Surrogate-model predictions

Compound	Symmetry	Case	Theory	Remark	Result
Si	-	Li-Cu pair (Li_Si–Cuᵢ)	ML-predicted HSE06	-	association energy for (Li_Si-Cuᵢ)⁺¹ formed from Li_Si⁰ + Cuᵢ⁺¹ (> 0 is attractive) 0.97 eV
monoclinic HfO2	P21/c	La on Hf's site next to Na on Hf's site	estimated HSE06	-	association energy for (La_Hf-Na_Hf)⁻¹ formed from La_Hf⁻¹ + Na_Hf⁰ (> 0 is attractive) 0.88 eV
rutile SnO₂	No. 136	interstitial Br (Brᵢ) diffusion, 3+ charge state	surrogate r2SCAN	-	migration barrier 1.24 eV
SnO	P4/nmm	Te migration by the interstitial mechanism, tetragonal, charge +2	estimated HSE06	-	migration barrier 0.96 eV
zircon-type ZrSiO₄	-	Hf-P pair (Hf_Si–P_Si)	estimated HSE06	shallow levels aren't counted	charge-state transition level (−1/+1) referenced to the VBM 5.42 eV
AlN	-	Br-Fe pair (Br_N–Fe_Al)	ML-predicted HSE06	shallow levels aren't counted	charge-state transition level (+1/+2) referenced to the VBM 1.77 eV
4H-SiC	-	In-Si pair (In_C–Si_C)	ML-estimated HSE06	-	association energy for (In_C-Si_C)⁻¹ formed from In_C⁻¹ + Si_C⁰ (> 0 is attractive) -0.12 eV
wurtzite GaN	P63mc	Mg on Ga's site next to a vacancy of Ga	ML-predicted HSE06	-	association energy for neutral pair from neutral constituents (> 0 is attractive) 1.15 eV
AlAs	F-43m	Ta migration by the interstitial mechanism, zinc-blende, charge +5	ML-HSE06	-	migration barrier 2.36 eV
rhombohedral perovskite LaAlO₃	-	Ni-P pair (Ni_La–P_O)	ML-estimated HSE06	-	association energy for (Ni_La-P_O)⁰ formed from Ni_La⁻¹ + P_O⁺¹ (> 0 is attractive) 1.74 eV
monoclinic Ga₂O₃	-	K-N pair (Kᵢ–Nᵢ)	ML-HSE06	-	association energy for neutral pair from neutral constituents (> 0 is attractive) 2.23 eV
GaAs	-	N-C pair (N_As–Cᵢ)	estimated HSE06	shallow levels aren't counted	charge-state transition level (0/+1) referenced to the VBM 0.26 eV